Rough figures, taken from calculations and perturbed at random

| compound | space group | system | theory | remark | result |
|---|---|---|---|---|---|
| zinc-blende GaP | - | first-neighbour pair formed by one O atom in place of a host P atom and substitutional Zn on the Ga site | approximate HSE06 | - | fixed-charge binding energy for O_P(-1) + Zn_Ga(-1) → O_P–Zn_Ga(-2) -0.1 eV |
| MgO | Fm-3m | vanadium migration by the interstitial mechanism, rock-salt, charge +2, unpaired electrons: 3 | approximate r2SCAN | In r2SCAN a form with the displaced host atom further from the guest, or the host further rearranged, lies up to 0.2 eV below the lowest compact form | migration barrier for 3D diffusion 1.17 eV |
| polar orthorhombic HfO2 | - | F_O-Ti_Hf complex | approximate HSE06 | - | depth of the +2/+1 level below the CBM 5.43 eV |
| monoclinic ZrO2 | P21/c | Y substituting for Zr as a nearest neighbour of Mg at a site normally held by Zr | approximate HSE06 | - | binding energy (positive if they attract) (between neutral defects) 0.86 eV |
| zinc-blende CdTe | - | Cl in place of one Te atom beside Cl on the Te site | approximate HSE06 | - | equilibrium binding energy at the valence band's top -0.35 eV |
| monoclinic Ga2O3 | - | substitutional Fe on the Ga site in the first coordination shell of Hf substituting for Ga | approximate HSE06 | - | binding energy (positive if they attract) (Fe_Ga(0) + Hf_Ga(+1) → Fe_Ga–Hf_Ga(+1)) 0.4 eV |
| BeO | P63mc | migration of interstitial Cl, wurtzite, charge +1 | approximate r2SCAN | - | kinetic barrier to long-range diffusion (within the (0 0 1) plane) 2.46 eV |
| diamond | - | N substituting for C | approximate HSE06 | - | position of the 0/-1 level above the VBM 4.46 eV |